Within ML-r2SCAN meta-GGA, ordered Sr₀.₅Ca₀.₅Ga₂Pt (space group Amm2, no. 38) is found to have an interband contribution to ε_2 at 2 eV of 13.6.
Pd₈Au₂Ge (space group P4/mmm, no. 123) was studied in ML-r2SCAN meta-GGA, where its interband contribution to ε_2 at 2 eV equals 17.0.
Zr₆ZnSn (space group P-6m2, no. 187) was studied in ML-r2SCAN meta-GGA, where its interband contribution to ε_2 at 2 eV equals 22.1.
CaZrP₂ (space group R-3m, no. 166) was studied in ML-r2SCAN meta-GGA, where its interband contribution to ε_2 at 2 eV equals 13.2.
Ag₅In₂Sn₂ (space group P2₁2₁2, no. 18) was studied in ML-r2SCAN meta-GGA, where its interband contribution to ε_2 at 2 eV equals 19.4.
Within ML-r2SCAN meta-GGA, YAu₈Ga₂ (space group C2/m, no. 12) is found to have an interband contribution to ε_2 at 2 eV of 22.4.
ScGe2B3W3 (space group Pbam) was studied in ML-r2SCAN meta-GGA, where its interband contribution to ε_2 at 2 eV equals 21.7.
Within ML-r2SCAN meta-GGA, ScPd6Al8 (space group R-3) is found to have an interband contribution to ε_2 at 2 eV of 15.7.
Within ML-r2SCAN meta-GGA, InNi₁₅Pd₂ (space group I4mm, no. 107) is found to have an interband contribution to ε_2 at 2 eV of 19.2.
Within ML-r2SCAN meta-GGA, Ba₈Ca (space group I4/mmm, no. 139) is found to have an interband contribution to ε_2 at 2 eV of 7.6.
Within ML-r2SCAN meta-GGA, Zn₂Sn₅Te₈ (space group R-3m, no. 166) is found to have an interband contribution to ε_2 at 2 eV of 18.3.
Within ML-r2SCAN meta-GGA, CaLa₂Pd (space group Immm, no. 71) is found to have an interband contribution to ε_2 at 2 eV of 15.3.
Hf₂PbN (space group Cmcm, no. 63) was studied in ML-r2SCAN meta-GGA, where its interband contribution to ε_2 at 2 eV equals 18.8.
Within ML-r2SCAN meta-GGA, Zr₂Cu₇ (space group C2/m, no. 12) is found to have an interband contribution to ε_2 at 2 eV of 18.1.
Within ML-r2SCAN meta-GGA, SrMg₂Ga₃ (space group Cmmm, no. 65) is found to have an interband contribution to ε_2 at 2 eV of 13.5.
ZrNi₂Sn₂ (space group I4/mmm, no. 139) was studied in ML-r2SCAN meta-GGA, where its interband contribution to ε_2 at 2 eV equals 15.2.